P2S2UZr (Imm2) by ML-DFT (r2SCAN) (remark: probably metallic, and in good metals electrons carry most of the heat) => minimum lattice thermal conductivity 0.85 W/(m K)
PdTc2(SO4)2F2 (P-1) by ML-r2SCAN+U => minimum lattice thermal conductivity 0.90 W/(m K)
La6OSb5 (C2/m) by ML-r2SCAN+rVV10 (remark: probably metallic, and in good metals electrons carry most of the heat) => minimum lattice thermal conductivity 0.478 W/(m K)
CuNiPtTe (F-43m) by ML-DFT (r2SCAN) (remark: probably metallic, and in good metals electrons carry most of the heat) => minimum lattice thermal conductivity 0.566 W/(m K)
InLa12Zn6 (Im-3) by ML-DFT (r2SCAN) (remark: probably metallic, and in good metals electrons carry most of the heat) => minimum lattice thermal conductivity 0.351 W/(m K)
B3Cu6Ni24P22Zr12 (Cm) by ML-DFT (r2SCAN) (remark: probably metallic, and in good metals electrons carry most of the heat) => minimum lattice thermal conductivity 1.37 W/(m K)
Sc6Al2C (Fm-3m) by ML-DFT (r2SCAN) (remark: probably metallic, and in good metals electrons carry most of the heat) => minimum lattice thermal conductivity 1.19 W/(m K)
Cd2Co2MnO5 (I4/m) by ML-r2SCAN+U => minimum lattice thermal conductivity 1.14 W/(m K)
AgGePdTe6 (P2) by ML-r2SCAN+rVV10 (remark: probably metallic, and in good metals electrons carry most of the heat) => minimum lattice thermal conductivity 0.392 W/(m K)
BaBiZr (I4/mmm) by ML-r2SCAN+rVV10 (remark: probably metallic, and in good metals electrons carry most of the heat) => minimum lattice thermal conductivity 0.347 W/(m K)
CuPdFeF6 (P42nm) by ML-r2SCAN+U => minimum lattice thermal conductivity 0.99 W/(m K)
Rh4Sc3Si (P4/mmm) by ML-DFT (r2SCAN) (remark: probably metallic, and in good metals electrons carry most of the heat) => minimum lattice thermal conductivity 0.98 W/(m K)